Machine-learning estimates, not calculations

cubic GaN(110) with a rhombohedral AgScO2(01-12) overlayer by ML-estimated r2SCAN+rVV10 -> work per unit area to separate the interface into two free surfaces 1.67 J/m²